Surrogate-model predictions for real and hypothetical materials (not first-principles results)

[ML-DFT-HSE06] cesium iridium fluoride Cs2IrF6 [P-3m1], (0001) surface, from the bulk band edges: E_vac − E_VBM = 6.50 eV
[ML-r²SCAN+rVV10 with HSE06 band edges] Pb (001) on SrO-terminated SrTiO3 (001): Schottky barrier to the conduction band = 1.38 eV
[ML-r²SCAN+rVV10 with HSE06 band edges] I4mm BaSrTi2O6(100) [perovskite (110)] on R-3c LaInO3(0001): ΔE_v (BaSrTi2O6 relative to LaInO3) = -0.04 eV
[ML-HSE06 with spin–orbit coupling] Al0.125Ga0.875As/Al0.5Ga0.5As0.625Sb0.375 on InP(001) (remark: this method failed a lab check): ΔE_c (Al0.5Ga0.5As0.625Sb0.375 relative to Al0.125Ga0.875As) = 0.56 eV
[ML-DFT-r2SCAN] titanium tantalum vanadium oxide Ti3TaVO11 [C2]: bulk elastic modulus = 176 GPa
[ML-r²SCAN+rVV10] amorphous Si11Se59Te30 (remark: a learned potential made the glass): Young modulus = 14.6 GPa
[ML-r²SCAN+rVV10] amorphous Fe79Ga21 oxide (remark: a learned potential made the glass): ΔE_form = -2.02 eV per atom
[ML-DFT-r2SCAN] amorphous Fe88Co7B5 (remark: a learned potential made the glass; the modulus is about 15% above a fully relaxed glass's): Young modulus = 151 GPa
[ML-DFT-r2SCAN] rhodium in copper at 800 K: Gibbs free energy of grain boundary segregation = -0.13 eV
[ML-DFT-HSE06] magnesium platinum fluoride MgPtF6 [Ccc2], (010) surface, from the bulk band edges: E_vac − E_VBM = 10.99 eV
[ML-DFT-r2SCAN] pyrochlore Lu2O7Ru2 (remark: without LO-TO splitting): highest Γ-point phonon frequency = 727 cm-1
[ML-DFT-HSE06] indium cobalt chromium oxide In2CoCrO6 [P21/c], (11-3) surface, from the bulk band edges: E_vac − E_VBM = 6.91 eV